Estimates for ideal, clean interfaces

P-4m2 AlGaAs2(001) [zincblende (100)] on Pnma LaAsTe(001) by estimated r2SCAN+rVV10 => ideal work of separation (W_sep) 0.85 J m⁻²
hexagonal Co(101̄1)/orthorhombic ScAlO₃(110) by estimated r2SCAN+rVV10 (remark: this method failed a lab check: work of separation) => ideal work of separation (W_sep) 1.62 J m⁻²